According to ML-DFT-r2SCAN, monoclinic B6Ta11W [Cm, No. 8] has a mean sound speed of 3.68 km/s.
At the ML-DFT-r2SCAN level, orthorhombic Ba3Ca13 [Amm2, No. 38] shows a mean sound speed of 2.15 km/s.
At the ML-DFT-r2SCAN level, NbAlRhSc [F-43m] shows a mean sound speed of 3.34 km/s.
At the ML-DFT-r2SCAN level, tetragonal AuNa3Te2 [P4_2/mnm, No. 136] shows a mean sound speed of 1.45 km/s.
At the ML-DFT-r2SCAN level, Sc3GeSe [P21/m] shows a mean sound speed of 3.50 km/s.
According to ML-DFT-r2SCAN, rhombohedral As2GeMnN4Ti8 [R-3m, No. 166] has a mean sound speed of 4.57 km/s.
At the ML-DFT-r2SCAN level, orthorhombic Lu2SrTe4 [Pnma, No. 62] shows a mean sound speed of 2.09 km/s.
At the ML-DFT-r2SCAN level, tetragonal Nb8Sb2Zn [P4/mmm, No. 123] shows a mean sound speed of 2.61 km/s.
At the ML-r2SCAN+rVV10 level, tetragonal CuGe2InP4 [P-42c, No. 112] shows a mean sound speed of 3.66 km/s.
According to ML-DFT-r2SCAN, tetragonal AuCu8 [I4/mmm, No. 139] has a mean sound speed of 2.50 km/s.
At the ML-DFT-r2SCAN level, Zr4LaCu [Cmmm] shows a mean sound speed of 2.39 km/s.
According to ML-DFT-r2SCAN, BiAgO2 [P21/m] has a mean sound speed of 1.67 km/s.